Values estimated by a neural network for real and hypothetical materials (not calculations):

With ML-G0W0 with spin-orbit coupling, we obtain for NaScTe2 (P-3m1) a predicted band-gap energy of 1.59 eV.
With ML-r²SCAN, we obtain for Zr0.37Ti0.28Si0.2Ni0.15 metallic glass (remark: a learned potential made the glass; the modulus is about 15% above a fully relaxed glass's) an elastic modulus (E) of 114 GPa.
With ML-r²SCAN, we obtain for Sc4N(01-11) surface (P-3m1, trigonal) a surface energy σ of 1.24 J m⁻².
With ML-r²SCAN, we obtain for a neutral Sn vacancy (V_Sn) in NaGaSn (F-43m, cubic) (Sn-rich growth conditions) a defect formation energy of 1.98 eV.
With ML-r²SCAN+rVV10, we obtain for bilayer Mg2Tl2Se5 (remark: this method failed a lab check) an interfacial work of separation of 0.284 J m⁻².
Calculations on NaLiTi4Pd2PtSe10 (R3) with ML-r²SCAN yield a shear elastic modulus of 24.8 GPa.
With ML-HSE06, we obtain for N substituting for Se (N_Se) in Al5P3Se3 (Pmm2, orthorhombic) (remark: further charges may be stable) an ε(0/1-) − E_v of 0.44 eV.
Calculations on Sn substituting for Sb (Sn_Sb) in BiSb7S12 (C2/m, monoclinic) with an ML model of the study of a defect (r²SCAN+rVV10, against HSE06's band edges) (remark: further charges may be stable) yield a defect formation energy at mid-gap under the most favorable growth conditions of 0.23 eV.